Output of a DFT surrogate for materials that may not exist:

Crystal & Theory & Remark & Result \\
\hline
K0.5Na0.5Ta0.75Sb0.25O3–KTaO3 heterointerface grown on NdGaO3(001) & an ML model of a dielectric-dependent hybrid + spin-orbit coupling & this method failed a lab check & CBO (KTaO3 relative to K0.5Na0.5Ta0.75Sb0.25O3) -0.48 eV \\
PbHf0.25Ti0.75O3/K0.5Ag0.5Nb0.75Sb0.25O3 on NaNbO3(001) & an ML model of a dielectric-dependent hybrid + spin-orbit coupling & this method failed a lab check & CBO (K0.5Ag0.5Nb0.75Sb0.25O3 relative to PbHf0.25Ti0.75O3) -0.43 eV \\
β-Al1.25In0.5Ga0.25O3–β-Al1.5In0.25Ga0.25O3 heterointerface grown on β-AlGaO3(−201) & an ML model of a dielectric-dependent hybrid + spin-orbit coupling & this method failed a lab check & CBO (β-Al1.5In0.25Ga0.25O3 relative to β-Al1.25In0.5Ga0.25O3) 0.45 eV \\
K0.5Na0.5SbO3–PbGeO3 heterointerface grown on PbTiO3(001) & an ML model of a dielectric-dependent hybrid + spin-orbit coupling & this method failed a lab check & CBO (PbGeO3 relative to K0.5Na0.5SbO3) -0.15 eV \\
PbTiO3/LaAl0.25Sc0.75O3 on BaZr0.25Ti0.75O3(001) & an ML model of a dielectric-dependent hybrid + spin-orbit coupling & this method failed a lab check & CBO (LaAl0.25Sc0.75O3 relative to PbTiO3) 2.84 eV \\
LaLuO3–KTaO3 heterointerface grown on PbHfO3(001) & an ML model of a dielectric-dependent hybrid + spin-orbit coupling & this method failed a lab check & CBO (KTaO3 relative to LaLuO3) -3.25 eV \\
β-Al0.75In0.5Ga0.75O3–β-Al1.25In0.25Ga0.5O3 heterointerface grown on β-Al1.5In0.25Ga0.25O3(010) & an ML model of a dielectric-dependent hybrid + spin-orbit coupling & this method failed a lab check & CBO (β-Al1.25In0.25Ga0.5O3 relative to β-Al0.75In0.5Ga0.75O3) 0.87 eV \\
β-Al1.25Ga0.75O3–β-Al0.75In0.25GaO3 heterointerface grown on β-AlGaO3(−201) & an ML model of a dielectric-dependent hybrid + spin-orbit coupling & this method failed a lab check & CBO (β-Al0.75In0.25GaO3 relative to β-Al1.25Ga0.75O3) -0.60 eV \\
BiYO3/PbZrO3 on PbSnO3(001) & an ML model of a dielectric-dependent hybrid + spin-orbit coupling & this method failed a lab check & CBO (PbZrO3 relative to BiYO3) -0.33 eV \\
LaAl0.25Lu0.75O3–SrTiO3 heterointerface grown on KTaO3(001) & an ML model of a dielectric-dependent hybrid + spin-orbit coupling & this method failed a lab check & CBO (SrTiO3 relative to LaAl0.25Lu0.75O3) -3.20 eV \\
β-Al0.5In0.5GaO3/β-Al1.5In0.25Ga0.25O3 on β-Al0.5Ga1.5O3(010) & an ML model of a dielectric-dependent hybrid + spin-orbit coupling & this method failed a lab check & CBO (β-Al1.5In0.25Ga0.25O3 relative to β-Al0.5In0.5GaO3) 1.15 eV \\
LaGa0.75Sc0.25O3/BaZrO3 on BaSnO3(001) & an ML model of a dielectric-dependent hybrid + spin-orbit coupling & this method failed a lab check & CBO (BaZrO3 relative to LaGa0.75Sc0.25O3) -1.10 eV \\